Surrogate-model predictions

According to ML-HSE06, Nb on Al's site next to Sn on Al's site in alpha-Al2O3 [R-3c] (remark: shallow levels aren't counted) has a ε(+1/0) referenced to the valence band edge of 5.37 eV.
At the ML-predicted HSE06 level, B on Ti's site next to interstitial Li in anatase TiO2 (remark: shallow levels aren't counted) shows a +1/0 ionization level above the VBM of 0.84 eV.
According to ML-estimated HSE06, a complex of beryllium in place of one zirconium atom and a lithium atom at an interstitial site in zircon (ZrSiO4) (remark: shallow levels aren't counted) has a 0/-1 charge-state transition energy above the VBM of 0.92 eV.
According to ML-HSE06, the Sr-on-Hf substitution immediately neighbouring one Al atom in place of a host Hf atom in monoclinic HfO2 [P21/c] (remark: shallow levels aren't counted) has a E(-1/-3) − E_VBM of 1.98 eV.
According to ML-HSE06, W at an Al site beside Sn in place of one Al atom in zinc-blende AlAs (remark: shallow levels aren't counted) has a (+2/+1) level measured from the valence band maximum of 1.18 eV.
At the ML-HSE06 level, the C_Si-Pd_C pair in 4H-SiC (remark: shallow levels aren't counted) shows a ε(-1/-2) referenced to the valence band edge of 3 eV.
At the ML-predicted HSE06 level, a single As atom replacing Zr adjacent to a single W atom replacing Zr in monoclinic ZrO2 (remark: shallow levels aren't counted) shows a (-1/-3) level measured from the valence band maximum of 4.5 eV.
According to ML-HSE06, a Cl_O substitution paired with Na substituting for Ga in β-Ga2O3 (remark: shallow levels aren't counted) has a thermodynamic charge transition level (+1/0) from the valence band of 0.95 eV.
At the surrogate HSE06 level, a vacancy of Al next to interstitial Be in wurtzite AlN (remark: shallow levels aren't counted) shows a ε(0/-1) above the valence band maximum of 2.35 eV.
According to ML-predicted HSE06, the Ge_Mo-Zn_Mo complex in 2H-MoS2 (remark: shallow levels aren't counted) has a ε(0/-1) − E_V of 0.23 eV.
At the surrogate HSE06 level, substitutional Be on the Si site directly beside the O interstitial in low quartz (SiO2) (remark: shallow levels aren't counted) shows a transition level for +2/+1 relative to the VBM of 0.22 eV.
At the ML-estimated HSE06 level, the nearest-neighbour configuration of C at an interstitial site and Ni at an interstitial site in diamond (C) (remark: shallow levels aren't counted) shows a transition level above valence band (+1/0) of 1.77 eV.
At the ML-estimated HSE06 level, an interstitial Ge atom as a nearest neighbour of the C-on-Ge substitution in SiGe, ordered as zinc blende (the real alloy is random) (remark: shallow levels aren't counted) shows a transition level above valence band (+2/0) of 0.42 eV.
At the estimated HSE06 level, the C_B-W_B pair in h-BN [P63/mmc] (remark: shallow levels aren't counted) shows a position of the +1/0 level above the VBM of 3.45 eV.
According to ML-estimated HSE06, the Cd_Ga-Hf_Ga complex in hexagonal GaN (remark: shallow levels aren't counted) has a +1/0 thermodynamic level (from VBM) of 0.07 eV.
At the surrogate HSE06 level, the first-neighbour pair formed by a single O interstitial and a single Li atom replacing Y in cubic Y2O3 [Ia-3] (remark: shallow levels aren't counted) shows a (-1/-2) level measured from the valence band maximum of 1.81 eV.
At the estimated HSE06 level, Al on Ga's site next to Ti on Ga's site in zinc-blende GaP [F-43m] (remark: shallow levels aren't counted) shows a ε(0/-1) above the valence band maximum of 1.91 eV.
According to ML-predicted HSE06, N replacing an O atom beside Ca substituting for Mg in MgO [Fm-3m] (remark: shallow levels aren't counted) has a +3/+1 thermodynamic level (from VBM) of 0.41 eV.
According to surrogate HSE06, carbon at a nitrogen site paired with an extra, interstitial nickel atom in Si2N2O [Cmc21] (remark: shallow levels aren't counted) has a transition level for 0/-1 relative to the VBM of 3.63 eV.
At the estimated HSE06 level, a complex of C substituting for Ge and Te occupying one Ge site at nearest-neighbour separation in diamond-cubic Ge [Fd-3m] (remark: shallow levels aren't counted) shows a (+2/+1) level measured from the valence band maximum of 0.37 eV.
At the ML-HSE06 level, Se on the O site beside Cd replacing an In atom in InGaZnO4 [P2/m] (an ordered alloy) (remark: shallow levels aren't counted) shows a +3/+1 charge-state transition energy above the VBM of 0.77 eV.
At the ML-estimated HSE06 level, the V_O defect paired with Fe substituting for La at nearest-neighbour distance in hexagonal La2O3 [P-3m1] (remark: shallow levels aren't counted) shows a ε(-3/-4) above the valence band maximum of 5.12 eV.
According to ML-predicted HSE06, the Nb_In substitutional defect with a single W atom replacing In as its nearest neighbour in bixbyite In2O3 (remark: shallow levels aren't counted) has an energy of the +4/+3 transition above the valence band top of 2.27 eV.
According to surrogate HSE06, a single Be interstitial directly beside the C_i defect in bixbyite Sc2O3 (remark: shallow levels aren't counted) has a ε(0/-2) above the valence band maximum of 5.4 eV.